Machine-learning estimates, not calculations

formula; functional; remark; work of separation per unit area [J/m²]
cubic Fe(100) on cubic CuBr(100); ML-predicted r2SCAN+rVV10; this method failed a lab check: work of separation; 1.37
Pm-3m ErMg(111) on I4/mmm TiH2(101); ML-predicted r2SCAN+rVV10; -; 2.09
tetragonal TiSb2(110) on rhombohedral Bi2Te2Se(0001); ML-predicted r2SCAN+rVV10; this method failed a lab check: work of separation; 0.49
antiperovskite Ti3InN(110) on cubic Sr3SnO(110); ML-predicted r2SCAN+rVV10; -; 1.64
R-3m KDyS2(0001) on Fm-3m Mg2Sn(111); ML-predicted r2SCAN+rVV10; -; 0.71
Pnma ZrGe(001) on Pnma PtSi(011); ML-predicted r2SCAN+rVV10; -; 2.1
orthorhombic ZrPtGe(101) on tetragonal SrNb4O6(001); ML-predicted r2SCAN+rVV10; -; 1.54
orthorhombic RuB2(110) on trigonal SrZn2As2(10-11); ML-predicted r2SCAN+rVV10; this method failed a lab check: work of separation; 1.29
tetragonal WSi2(101) on c-BN(110); ML-predicted r2SCAN+rVV10; this method failed a lab check: work of separation; 1.63
P213 RhSi(110) on I41/a CaZnF4(101); ML-predicted r2SCAN+rVV10; this method failed a lab check: work of separation; 1.1
cubic BaMoO3(110) on L12 NbRh3(110); ML-predicted r2SCAN+rVV10; -; 2.66
scheelite-type SrZnF4(112) on trigonal SrSb2O6(10-11); ML-predicted r2SCAN+rVV10; -; 1.37